Predictions of a model fitted to DFT for possibly hypothetical materials (not first-principles results).

ML-r²SCAN+rVV10 with HSE06 band edges predicts that LaInO3(001) with a Co(0001) overlayer has an electron injection barrier of 1.38 eV. ML-r²SCAN+rVV10 with HSE06 band edges gives Sc(0001) on YTaO4(010) (M′-fergusonite structure) an electron injection barrier of 1.00 eV. ML-r²SCAN+rVV10 with HSE06 band edges predicts that Al-terminated LiAlO2(101) with a Ba(110) overlayer has an electron injection barrier of 1.80 eV. ML-r²SCAN+rVV10 with HSE06 band edges predicts that LaInO3(100) with a Bi(0001) overlayer has an electron injection barrier of 1.63 eV. ML-r²SCAN+rVV10 with HSE06 band edges gives CaF2(111) with a Pb(001) overlayer an electron injection barrier of 3.69 eV. ML-r²SCAN+rVV10 with HSE06 band edges gives CaMoO4(112) with a Pb(111) overlayer an electron injection barrier of 0.57 eV. ML-r²SCAN+rVV10 with HSE06 band edges gives CdF2(111) with a Sc(0001) overlayer an electron injection barrier of 0.11 eV. ML-r²SCAN+rVV10 with HSE06 band edges gives Sb2O3(100) with a Pt(001) overlayer an electron injection barrier of 1.75 eV. ML-r²SCAN+rVV10 with HSE06 band edges predicts that CaMoO4(001) with a Ga(010) overlayer has an electron injection barrier of 0.53 eV. ML-r²SCAN+rVV10 with HSE06 band edges predicts that KBr(001) with a Pd(111) overlayer has an electron injection barrier of 2.50 eV. ML-r²SCAN+rVV10 with HSE06 band edges predicts that BeO(10−10) with a V(110) overlayer has an electron injection barrier of 4.79 eV. ML-r²SCAN+rVV10 with HSE06 band edges gives MgCO3(10−14) with an Ag(001) overlayer an electron injection barrier of 2.45 eV. ML-r²SCAN+rVV10 with HSE06 band edges predicts that Tl(0001) on HfO2(210) (polar orthorhombic hafnia structure) has an electron injection barrier of 2.29 eV. ML-r²SCAN+rVV10 with HSE06 band edges gives BaO-terminated BaSnO3(001) with a Ta(110) overlayer an electron injection barrier of -0.74 eV. ML-r²SCAN+rVV10 with HSE06 band edges predicts that AlF3(10−10) with a Co(0001) overlayer has an electron injection barrier of 2.87 eV. ML-r²SCAN+rVV10 with HSE06 band edges predicts that Ba(110) on YOF(0001) (rhombohedral oxyfluoride structure) has an electron injection barrier of 0.95 eV. ML-r²SCAN+rVV10 with HSE06 band edges predicts that SnO2(101) with a TiAl(101) overlayer has an electron injection barrier of -0.37 eV. ML-r²SCAN+rVV10 with HSE06 band edges gives Ce(001) on LaInO3(100) (orthorhombic perovskite structure) an electron injection barrier of 0.51 eV. ML-r²SCAN+rVV10 with HSE06 band edges predicts that YTaO4(−111) with a TiAl(101) overlayer has an electron injection barrier of 1.32 eV. ML-r²SCAN+rVV10 with HSE06 band edges predicts that MoO3(100) with an Au(001) overlayer has an electron injection barrier of 0.41 eV. ML-r²SCAN+rVV10 with HSE06 band edges predicts that BaO-terminated BaTiO3(001) with a Rh(001) overlayer has an electron injection barrier of 1.50 eV. ML-r²SCAN+rVV10 with HSE06 band edges gives Sr2TiO4(001) with a Ru(0001) overlayer an electron injection barrier of 0.83 eV. ML-r²SCAN+rVV10 with HSE06 band edges gives LiTaO3(11−20) with a W(110) overlayer an electron injection barrier of 1.25 eV. ML-r²SCAN+rVV10 with HSE06 band edges gives Ni(001) on NaF(110) (rock salt structure) an electron injection barrier of 3.16 eV.